These calculated values have been blurred a little, so none is exact

| Formula | Space group | System | Method | Remark | Result |
|---|---|---|---|---|---|
| monoclinic ZrO2 | - | nearest-neighbour configuration of the Ga_Zr substitutional defect and Cl occupying one O site | approximate HSE06 | the host may rearrange around Cl_O–Ga_Zr(+4); the host may rearrange around Cl_O(+3); the host may rearrange around Ga_Zr(+1) | binding energy for Cl_O(+3) + Ga_Zr(+1) → Cl_O–Ga_Zr(+4) 2.02 eV |
| β-Si3N4 | - | B on Si's site next to B on Si's site | approximate HSE06 | the host may rearrange around B_Si–B_Si(+1) | binding energy of the complex formed via B_Si(0) + B_Si(0) + h⁺ → B_Si–B_Si(+1) 1.49 eV |
| beta-Ga2O3 | - | V_O-V_O complex | approximate HSE06 | - | charge-conserving binding energy for v_O(0) + v_O(+2) → v_O–v_O(+2) 0.79 eV |
| monoclinic HfO2 | - | Sr on Hf's site next to a vacancy of O | approximate HSE06 | - | binding energy for Sr_Hf(-2) + v_O(+1) → Sr_Hf–v_O(-1) 1.2 eV |
| diamond-cubic Ge | Fd-3m | Ge vacancy paired with the O interstitial at nearest-neighbour distance | approximate HSE06 | - | reaction energy gain for v_Ge(0) + O_i(0) → v_Ge–O_i(0) 1.35 eV |
| c-In2O3 | - | Ga on In's site next to Ge on In's site | approximate HSE06 | - | pair binding energy at total charge +1 -0.2 eV |
| cubic diamond (C) | - | sulfur in place of one carbon atom beside boron at a carbon site | approximate HSE06 | - | binding energy (positive if they attract) (Fermi level at mid-gap) 2.9 eV |
| zinc-blende GaAs | F-43m | missing gallium atom beside tellurium replacing an arsenic atom | approximate HSE06 | v_Ga can rearrange into a lower defect | charge-neutral pair binding energy 2.05 eV |
| alpha-quartz SiO2 | - | complex of Ga substituting for Si and C substituting for Si at nearest-neighbour separation | approximate HSE06 | - | complex binding energy for total charge -1 0.64 eV |
| Si-I | - | Ge on the Si sublattice and substitutional Zn on the Si site on neighbouring sites | approximate HSE06 | - | stabilization energy of the pair in Ge_Si(0) + Zn_Si(0) → Ge_Si–Zn_Si(0) 0 eV |
| HfZrO4 | Pc | Al substituting for Zr and Ta at a site normally held by Hf on neighbouring sites, an ordered alloy | approximate HSE06 | some electrons of Al_Zr–Ta_Hf(-4) may be the host's own; some electrons of Ta_Hf(-3) may be the host's own | fixed-charge binding energy (q = -4) -0.02 eV |
| 4H-SiC | - | Sc occupying one Si site in the first coordination shell of the Si vacancy | approximate HSE06 | Sc_Si–v_Si(-3) can rearrange into a lower defect; Sc_Si–v_Si can rearrange into a lower defect; v_Si can rearrange into a lower defect | binding energy of the complex formed via Sc_Si(-1) + v_Si(-2) → Sc_Si–v_Si(-3) -0.34 eV |
| rock-salt MgO | - | complex of a Na_Mg substitution and Ti substituting for Mg | approximate HSE06 | - | binding energy (positive if they attract) (Na_Mg(-1) + Ti_Mg(0) → Na_Mg–Ti_Mg(-1)) -0.29 eV |
| rhombohedral LaAlO3 | - | empty Al lattice site next to a vacant O site | approximate HSE06 | - | association energy for v_Al(-3) + v_O(0) → v_Al–v_O(-3) 0.15 eV |
| wurtzite AlN | - | Be on Al's site next to Mg on Al's site | approximate HSE06 | - | E_B (neutral) 0.45 eV |
| tetragonal SrTiO3 | - | Sc_Ti-Sc_Ti pair | approximate HSE06 | sensitive to the host's soft mode; the perfect host can distort, which the reference lacks | binding energy in the neutral charge state 0.52 eV |
| hexagonal La2O3 | P-3m1 | N on O's site next to a vacancy of La | approximate HSE06 | - | charge-conserving binding energy for N_O(0) + v_La(-3) → N_O–v_La(-3) 0.08 eV |
| rutile GeO2 | - | single H interstitial in the first coordination shell of a single F atom replacing O | approximate HSE06 | - | neutral-state association energy -0.33 eV |
| α-GaN | - | C atom occupying a N site paired with the Ga vacancy | approximate HSE06 | C_N–v_Ga(+4) can rearrange into a lower defect; C_N–v_Ga can rearrange into a lower defect; the host may rearrange around C_N(+3) | binding energy for E_F pinned at the valence band's top 6.37 eV |
| zinc-blende GaP | F-43m | S_P substitutional defect next to the S-on-P substitution | approximate HSE06 | - | reaction energy gain for S_P(+1) + S_P(+1) → S_P–S_P(+2) -0.35 eV |
| fluorite CaF2 | - | La-on-Ca substitution adjacent to the Y_Ca substitutional defect | approximate HSE06 | - | pair binding energy at total charge +2 -0.51 eV |
| zircon (ZrSiO4) | - | Al_Si-H_i pair | approximate HSE06 | - | binding energy (positive if they attract) (Fermi level at mid-gap) 0.85 eV |
| cubic Sc2O3 | - | substitutional F on the O sublattice beside a F atom occupying an O site | approximate HSE06 | - | charge-conserving binding energy for F_O(+1) + F_O(+1) → F_O–F_O(+2) -0.61 eV |